Values estimated by a neural network for known or invented materials:

AgFeF4 in Cmcm
functional: ML-r2SCAN+U and HSE06
static dielectric constant: 8.6

LaNaO2 in R-3m
functional: ML-r2SCANh
static dielectric constant: 19.3